| Formula | Space group | Method | Remark | Result |
|---|---|---|---|---|
| PrYCo4 | F-43m, No. 216 | ML-r2SCAN | 4f moments left out | site magnetic moment (max.) 1.64 μB |
| HgAs2 | P21/c, No. 14 | ML-r2SCAN | - | cohesive energy 2.03 eV per atom |
| GeYSe2 | C2/m, No. 12 | ML-r2SCAN | - | vibrational energy at 0 K 24.6 meV per atom |
| Ca3O2(SeO4) | P3121 | ML-r²SCAN+rVV10 | - | hole effective mass along the c axis 3.7 mₑ |
| Sr25Mg6Ga3Si2Au5 | C2/m | ML-r2SCAN | - | localized surface plasmon resonance quality factor −ε_1/ε_2 at 633 nm 0.53 |
| Pd4BaAl | P3m1, No. 156 | ML-r2SCAN | - | σ_abs/V for a small spherical nanoparticle in water at λ = 700–1350 nm 6.05 μm²/μm³ |
| a-SiO2–In2O3–B2O3 (75 mol% SiO2, 20 mol% In2O3, 5 mol% B2O3) | - | ML-r²SCAN+rVV10 | a learned potential made the glass | average distance between bonded atoms 1.816 Å |
| LiVSO6 | P21/m, No. 11 | ML-r²SCAN+U | - | net magnetic moment μ 0.000 μB/atom |
| PtTeS | P3m1, No. 156 | ML-r²SCAN+rVV10 | - | largest principal plasma frequency 2.78 eV |
| (103) Ca3Fe2O6 surface | I4/mmm, No. 139 | ML-r²SCAN+U | - | predicted band gap at the surface 1.87 eV |
| GaSnS3 | Cmce | ML-r²SCAN+rVV10 | - | ⟨ω_ph⟩ 195 cm^-1 |
| Cu2BeMgS4 | Pna21, No. 33 | ML-r²SCAN+rVV10 | - | elastic modulus 62 GPa |
| PtZr3O8 | Cmmm, No. 65 | ML-HSE06 | - | predicted E_g^dir 3.15 eV |
| LaSnOSe2 | P4/nmm | ML-r2SCAN | - | unscreened free-electron (Drude) plasma energy 3.50 eV |
| MgMnWO6 | P-31c | ML-r²SCAN+U shifted to the HSE06 gap | - | predicted energy difference ΔE (absorption onset minus band gap) 0.120 eV |
| In4IrAl3 | Pmmm, No. 47 | ML-r2SCAN | - | lightness (L*) 86.1 |